Compound; Symmetry; Case; Theory; Remark; Result
Ni8Pd(001); I4/mmm; -; ML-r2SCAN; -; surface energy 2.33 J/m²
R32 Ni3Se2(10-11) on C2/c Bi2Se3O10(110), fit 2; -; -; ML-r²SCAN+rVV10 with HSE06 band edges; this method failed a lab check; n-type barrier height 1.32 eV
melt-quenched amorphous scandium magnesium oxynitride (Mg/(Sc+Mg) = 0.43, N/(N+O) = 0.2); -; -; ML-r2SCAN; a learned potential made the glass; predicted band gap including tail states 2.86 eV
orthorhombic CuBa2Tl2O6; Cmce; -; ML-r2SCAN; -; plasma energy 1.33 eV
GeOSe(100); P-4; -; ML-r2SCAN; -; surface energy 0.50 J/m²
amorphous Ta87La13 oxide; -; -; ML-r²SCAN+rVV10; a learned potential made the glass; Young's modulus 87 GPa
TiTa5Re10N24; P-1; (-111) surface; ML-r2SCAN; -; surface energy 1.98 J/m²
WP2; P63/mmc; interstitial P (P_{i}) diffusion, path: the easiest; ML-r²SCAN on a learned potential's paths; -; activation barrier for hopping 0.69 eV
GaHgSb(11-20); P3m1; -; ML-r²SCAN+rVV10; -; surface energy 0.46 J/m²
IrMo/SiO2 interface; -; -; ML-r2SCAN; a learned potential made the glass; work per unit area to separate the interface without relaxation 1.39 J/m²
I4/mcm Ta2B(001) covered by Pm-3m TmIn3(110); -; -; ML-r²SCAN+rVV10; this method failed a lab check; separation work 3.05 J/m²
OsFeO4; P2/c; W_{Os}; ML-HSE06; further charges may be stable; transition level ε(1+/0) measured from the VBM 1.54 eV